Ca2Al7Si8Ni7 in I4/mmm, No. 139 | ML-r2SCAN meta-GGA | ε″ (interband, 1 eV) 32
Hf15V5O4 in P4/m, No. 83 | ML-r2SCAN meta-GGA | ε″ (interband, 1 eV) 35
Si7Ag28GePt7 in P-421c, No. 114 | ML-r2SCAN meta-GGA | ε″ (interband, 1 eV) 45
La3Cr2Cu4 in C2/m, No. 12 | ML-r2SCAN meta-GGA | ε″ (interband, 1 eV) 44
Ni5Al in P-62m, No. 189 | ML-r2SCAN meta-GGA | ε″ (interband, 1 eV) 44
Ti6MnAs2 in P-62m, No. 189 | ML-r2SCAN meta-GGA | ε″ (interband, 1 eV) 42
Ti4CuAgTe4Pb4 in Cmcm, No. 63 | ML-r2SCAN meta-GGA | ε″ (interband, 1 eV) 24
Dy3Co11Y4 in P6/mmm, No. 191 | ML-r2SCAN meta-GGA | ε″ (interband, 1 eV) 37